Machine-learning estimates, not calculations

ML-predicted r²SCAN+rVV10 run on Ti5Si3(10−10)–Rh(111) interface (remark: this method has passed no lab check, and failed one on pairs that react) finished: work of separation = 5.7 J/m2